Surrogate-model predictions

ML-predicted r²SCAN+rVV10 run on ErMg (100)/SrHfO₃ (010) stack (remark: this method failed a lab check: work of separation) finished: work of separation per unit area = 2 J m-2
ML-predicted r²SCAN+rVV10 run on Y₂BiO₂ (101)/TiSi₂ (010) [Cmcm] stack finished: work of separation per unit area = 1.6 J m-2
ML-predicted r²SCAN+rVV10 run on Ba₃V₂O₈ (0001)/MgB₉N (0001) stack finished: work of separation per unit area = 0.8 J m-2
ML-predicted r²SCAN+rVV10 run on YbIn (111)/MgTa₂O₆ (101) stack (remark: this method failed a lab check: work of separation) finished: work of separation per unit area = 1.2 J m-2
ML-predicted r²SCAN+rVV10 run on TaRu (111)/TiSi₂ (021) [Cmcm] stack finished: work of separation per unit area = 4.3 J m-2
ML-predicted r²SCAN+rVV10 run on LaVO₄ (010)/RbSmO₂ (10-11) stack finished: work of separation per unit area = 1.1 J m-2
ML-predicted r²SCAN+rVV10 run on Bi₃Se₄ (0001)/Cd₂GeAs₄ (100) stack (remark: this method failed a lab check: work of separation) finished: work of separation per unit area = 0.3 J m-2
ML-predicted r²SCAN+rVV10 run on SrRuO₃ (010)/MgSe (100) stack (remark: this method failed a lab check: work of separation) finished: work of separation per unit area = 1.6 J m-2
ML-predicted r²SCAN+rVV10 run on Pd₅B₂ (100)/Na (110) stack finished: work of separation per unit area = 1.8 J m-2
ML-predicted r²SCAN+rVV10 run on V (110)/V₂O₅ (001) (shcherbinaite structure) interface (remark: this method failed a lab check: a work of adhesion's change between two substrates) finished: interface separation energy = 3.8 J m-2
ML-predicted r²SCAN+rVV10 run on Fd-3m C(110) on F-43m LiAlGe(110) finished: work of separation per unit area = 3.5 J m-2
ML-predicted r²SCAN+rVV10 run on La₁₀Si₈O₃ (10-10)/LaRh (111) stack finished: work of separation per unit area = 1.9 J m-2